Estimates, from a fitted model

For each compound: ML-estimated Debye characteristic temperature [kelvin]; ML-estimated modulus of elasticity [GPa]; ML-estimated formation enthalpy [eV atom⁻¹]; ML-estimated bulk modulus [GPa]; ML-estimated average volume per atom [Å³]
EuCoPt2: 200 129 -0.64 130 17.7
Zr4Sb2O: 260 138 -1.44 130 19.5
Ta0.95Ni0.05: 260 184 -0.02 200 17.8
Ba0.97Sr0.03Ag2SnSe4: 160 36.9 -0.83 34 28
tetragonal DyMoPt3 (space group #99): 260 210 -0.74 190 17.1
H5C6ClO2: 290 16.8 -0.21 11 10.9
CrGdAgTe3: 180 57 -0.79 47 27
EuAl3.45Ga0.55: 340 91 -0.38 59 21
KLuO2: 390 148 -3.08 90 15.3
Al2Au3La: 220 98 -0.68 110 19.7
Al20TeMo4: 460 180 -0.23 110 16.3
Ta4Ni3Sb16: 270 133 -0.21 100 22
FePd2S2: 270 107 -0.42 120 15.1
tetragonal Fe2S (space group #129): 360 128 -0.33 100 13.0
LiFe6: 420 156 0.03 120 12.1
BaBrSe2: 180 35.5 -1.56 27 31